Estimates, from a fitted model

Columns: ML-estimated forbidden gap [electron-volts]; ML-estimated heat of formation [eV/atom]
KGeAs 0.9, -0.41
LiInTe$_2$O$_6$ 4.1, -1.5
Zn0.02Cd0.98Te 1.5, -0.51
Zn4.1GaSn0.9O7 3.1, -1.9
Rb0.2Na0.8SbP2S6 2.6, -0.54
Ba0.9Sr0.1O (Fm-3m) 4.2, -2.9
Ce2Ti0.16Te3.84Cl2O11 (P-1) 2.8, -2.1
CaSrTi3ZnO9 3.2, -3.2
K$_2$Se$_{0.9}$Te$_{0.1}$Cl$_6$ 2.5, -1.2
K$_2$Zn$_{0.95}$Ba$_{0.05}$Te$_2$ (Ibam) 2.9, -1.0
KCdNdTe$_3$ (C2/c) 1.8, -1.2
Li5DyTe3Br2 2.2, -1.5
Cs$_2$ZnSi$_3$S$_{7.92}$Te$_{0.08}$ 3.9, -1.2
InSb$_{0.98}$As$_{0.02}$ 0.17, -0.16
RbAu$_{0.3}$Sn$_{0.7}$F$_3$ 2.9, -2.5
K3ScBr6 4.0, -2.0
ordered Mg$_{0.25}$Cd$_{0.75}$S 3.0, -1.0
CdBiS3 1.4, -0.44
Tb2Eu3Be6Sb8 0.39, -0.66
Yb$_{0.03}$Ba$_{1.97}$CdP$_2$ (Cmc2$_1$) 1.3, -1.0
Bi$_3$GaS$_6$ 1.4, -0.46
ScYbP$_2$O$_8$ 4.4, -3.3
Cd$_3$Er$_2$(AsS$_4$)$_4$ 2.3, -0.65
AgGaAs$_{0.05}$P$_{1.95}$O$_6$ 4.4, -2.1